Surrogate-model predictions

## 4H-SiC (space group P63mc), Ca on Si's site next to interstitial Cl
ML-estimated HSE results
binding energy (positive if they attract) (Ca_Si(-1) + Cl_i(+1) → Ca_Si–Cl_i(0)): 1.48 eV